Estimated by a model fitted to DFT

monoclinic HfO2, first-neighbour pair formed by one Be atom in place of a host Hf atom and Sc on the Hf sublattice by ML-predicted HSE06 => binding energy of the pair in charge state -1 0.6 eV